Estimated by a model fitted to DFT

Within ML-estimated r2SCAN+rVV10, hexagonal NbB₂(0001) deposited on tetragonal TiSb₂(101) is found to have a work of separation of 3.6 J/m².
Within ML-estimated r2SCAN+rVV10, cubic VN(100) deposited on hexagonal MoP(101̄1) is found to have a work of separation of 2.3 J/m².